BaGeNi$_2$ in Im$\bar{3}$m | ML-r2SCAN meta-GGA | bulk modulus B: 74 GPa
FrGd2F7 in Cmmm | ML-r2SCAN meta-GGA | effective mass of a hole (m*$_h$): 11.6 m0
lanthanum gallate in P6$_3$cm | ML-PBE0 (remark: without LO-TO splitting) | highest optical phonon frequency at Γ: 699 cm-1
PaS$_8$Tl$_3$Y$_3$ in R$\bar{3}$m | ML-HSE06 hybrid DFT | estimated energy band gap: 1.83 eV
R-3 La4Ti3O12(0001) on P63/mcm Ti5Si3(10-11) | ML-r2SCAN+rVV10 (remark: this method failed a lab check) | work of separation: 2.41 J/m2
Fe$_4$Ni$_3$O$_{24}$P$_6$ in P$\bar{1}$, (001)-oriented surface | ML-r2SCAN+U | surface energy per unit area: 0.67 J/m2
AgZn3ScSe5 in C2221, (011) surface, from the bulk band edges | ML-r2SCAN+rVV10 | ionization potential (IP): 5.88 eV
Co$_5$Fe$_3$Mn$_3$Ti$_3$ in P4/mmm | ML-GGA-PBEsol | bulk modulus B: 210 GPa
CaO$_4$Sn$_3$ in P$\bar{6}$2c | ML-r2SCAN meta-GGA | effective mass of a hole (m*$_h$): 1.02 m0
interface of In$_{0.9375}$Ga$_{0.0625}$As with In$_{0.375}$Al$_{0.625}$As (substrate: Zn$_{0.625}$Cd$_{0.375}$Se(001)) | ML-HSE06 + SOC (remark: this method failed a lab check) | VBO (first layer relative to the second layer): 0.50 eV
film of TaO$_2$ (110) on NaCl (100) | ML-r2SCAN+rVV10 (remark: this method failed a lab check) | work of separation: 0.50 J/m2
monolayer ZrS2 on Rh(110) | ML-r2SCAN+rVV10 with HSE06 band edges (remark: this method failed a lab check) | Schottky barrier to the conduction band: 0.65 eV
CuGaSe$_2$SiTe$_2$ in C2, (10$\bar{1}$)-oriented surface | ML-r2SCAN+rVV10 | ionization potential (IP): 5.32 eV
AgSe$_7$SnY$_3$ in P6$_3$ | ML-HSE06, on the structure from r2SCAN+rVV10 | ε$_∞$ (HSE06): 7.90
Ba2HoNbO6 in Fm-3m | ML-PBEsol+U | ε$_{inf}$: 4.78
amorphous In67Sn13Co13Ta7 oxide | ML-r2SCAN+rVV10 (remark: a learned potential made the glass) | Young's modulus E: 109 GPa
calcium trisulfide in P$\bar{4}$2$_1$m, (100)-oriented surface | ML-r2SCAN meta-GGA | surface energy per unit area: 0.37 J/m2
TiSiNi9Ge2 in P63mc, (21-30) surface | ML-r2SCAN meta-GGA | WF: 4.56 eV
amorphous Ge11Se86S3 | ML-r2SCAN with HSE06's shift (remark: a learned potential made the glass; this method failed a lab check) | estimated Tauc band gap: 1.60 eV
K3Pu(BO3)2 in C2/m | ML-r2SCAN meta-GGA | effective mass of a hole (m*$_h$): 30.7 m0
Im-3m Na(111) on P4/nmm LaCuOS(101) | ML-r2SCAN+rVV10 with HSE06 band edges (remark: this method failed a lab check) | Schottky barrier to the conduction band: 0.83 eV
film of LaYO$_3$ (110) on cubic CuI (100) | ML-r2SCAN+rVV10 (remark: this method failed a lab check) | work of separation: 0.89 J/m2
amorphous 72.3Ta$_2$O$_5$-21.4BaO-6.2Al$_2$O$_3$ (mol%) | ML-r2SCAN with HSE06's shift (remark: a learned potential made the glass; this method failed a lab check) | estimated Tauc band gap: 4.74 eV
In0.4375Ga0.5625As/Al0.0625Ga0.9375As0.75P0.25 on GaAs(110) | ML-HSE06 + SOC (remark: this method failed a lab check) | VBO (first layer relative to the second layer): 0.33 eV